ML estimates for known or invented materials (not calculations).

Compound, Symmetry, System, Functional, Remark, Result
Cs3Y3NpSe8, R-3m, -, ML-r²SCAN, -, cohesive energy with SOC 4.48 eV atom⁻¹
LaVO4, P3121, Ti on V's site, ML-DD-RSH-CAM, further charges may be stable, transition level ε(0/1−) measured down from the CBM 4.15 eV